# Properties predicted by machine learning for real and hypothetical materials (not simulated directly)

* non-crystalline B36Co8Mo56: ML-r2SCAN meta-GGA (remark: a learned potential made the glass) density (d) 8.77 g cm⁻³
* Sc3Ni2In4 (P-6): ML-r2SCAN meta-GGA enthalpy of formation -0.53 eV atom⁻¹
* As26Ge21Se48Te5 glass: ML-r2SCAN+rVV10 (remark: a learned potential made the glass) Young's modulus 18.7 GPa
* Ta2AlC on Si(110), with segregated Pt: ML-r2SCAN with HSE06 band edges (remark: this method failed a lab check) electron barrier height 0.48 eV
* Hf7Cu12Ni12Pt4 (Imma), (112) facet: ML-DFT (PBEsol) surface energy 2.29 J/m²
* ZrSnSe4 (Imm2), (013) facet: ML-r2SCAN+rVV10 surface energy 0.32 J/m²
* As10Ge27Se60Si3 glass: ML-r2SCAN+D3 (remark: a learned potential made the glass) per-atom formation energy -0.15 eV atom⁻¹
* film of cubic K2Pt (111) on cubic GaAs (100), lattice match 2: ML-r2SCAN+rVV10 with HSE06 band edges valence band offset (K2Pt relative to GaAs) -0.61 eV